{"formula": "Bi2PdRuTa2", "sg": "I-42d, No. 122", "xc": "ML-DFT (r2SCAN)", "slope of Eg versus pressure [meV/GPa]": 16}
{"formula": "Y4Ag2InSn4", "sg": "C2/m", "xc": "ML-DFT (r2SCAN)", "ε2 at 633 nm": 20.7}
{"formula": "AlMgLiH6", "sg": "P321, No. 150", "xc": "ML-DFT (r2SCAN)", "largest longitudinal piezoelectric voltage constant [mV m/N]": 7}
{"formula": "AgPd3Ca2Sb4", "sg": "P-4m2, No. 115", "xc": "ML-r2SCAN+rVV10", "universal anisotropy": 0.29}
{"formula": "CsK2YbP2O8", "sg": "P-3m1, No. 164", "case": "(11-21) face", "xc": "ML-DFT (r2SCAN)", "mean of the two principal surface stresses (tension positive) [N/m]": 0.40}
{"formula": "YKSrF6", "sg": "P-31c", "xc": "ML-r2SCAN shifted to the HSE06 gap", "index of refraction along c at a wavelength of 589 nm": 1.40}
{"formula": "MgGa2ZrN4", "sg": "I-42m", "case": "(102) surface, from the bulk band edges", "xc": "ML-hybrid DFT (HSE06)", "CBM depth below vacuum [eV]": 2.07}
{"formula": "Sn3Pd2C2", "sg": "R-3m", "xc": "ML-SCAN", "ρ_calc [g/cm³]": 7.81}
{"formula": "AlGa2SiSnAu3", "sg": "I-4m2, No. 119", "xc": "ML-DFT (r2SCAN)", "width of the energy range where the principal components of Re ε differ in sign [eV]": 0.000}
{"formula": "AlAgSeS", "sg": "Pmm2, No. 25", "xc": "ML-r2SCAN and r2SCAN+rVV10", "sub-bandgap reflectance": 0.170}
{"formula": "GeSb2Se7", "sg": "P2_1/c, No. 14", "xc": "ML-DFT (r2SCAN)", "binding energy E_pol of a hole polaron [meV]": 30}
{"formula": "Zn2Gd2O5", "sg": "Pnma, No. 62", "xc": "ML-r2SCAN with spin–orbit coupling", "energy separation of the spin-split conduction bands [meV]": 0.0}